Estimates, from a fitted model

Columns: ML-estimated formation enthalpy [eV/at.]; ML-estimated thermal conductivity [W/(m K)]; ML-estimated shear modulus [GPa]; ML-estimated Young's modulus [GPa]; ML-estimated hardness [GPa]
Br₂O₄: 0.04 3.15 11.1 28 1.79
triclinic CuSb₀.₀₃As₀.₉₇O₅.₅H₄ [P1̄]: -1.1 2.76 22.5 60 2.93
orthorhombic Cs₂GaBr₄ [Pnma]: -1.7 0.444 4.84 13 0.58
Tl₃AgS₂: -0.30 0.455 9.6 25 0.380
AsCl₄: -0.69 1.10 4.85 13 0.56
OsRh₂: 0.01 109 187 460 2.54
Os₂TiGa: -0.46 27.4 125 310 9.8
Er₃TiO₃F₇: -4.0 1.63 54 140 5.6
NdTbO₃: -3.8 2.02 69 180 7.4
W₃Ge: 0.00 32.8 148 370 12.2
Li6MnSn3F20: -2.9 2.32 27.9 68 1.93
Cu₈SnS₆: -0.31 0.96 26.0 67 1.80
Ba2Zn: -0.15 13.2 9.0 22 0.70
EuNi2 [Fd-3m]: -0.29 13.5 38.2 100 3.38
Mg₈Si₃: -0.15 19.7 37.3 90 4.71
KBi: -0.44 4.20 8.0 21 0.53
hexagonal VSb [P6₃/mmc]: -0.22 8.9 54 140 4.09
Lu₀.₉₉Er₀.₀₁B₅.₉: -0.42 40.6 82 200 24.8
LaCu: -0.15 20.1 14.5 40 1.23
Hf₆Mg₇: -0.01 23.5 36.0 90 1.64
Pb0.92Mg0.08Te: -0.40 1.38 22.8 58 0.404
Tb₀.₈Eu₀.₂CoO₂.₉₈₅: -2.6 3.84 98 250 13.7
AlCo₃: -0.25 45.9 64 170 3.14
LuIrBr₆: -1.2 0.87 8.8 22 1.09